Compound & Method & Remark & φ$_{Bn}$ [eV] \\
\hline
NbSe$_{2}$(0001)/trigonal Si$_{3}$N$_{4}$(10-10) interface & ML-r2SCAN+rVV10 with HSE06 band edges & this method failed a lab check & 4.94 \\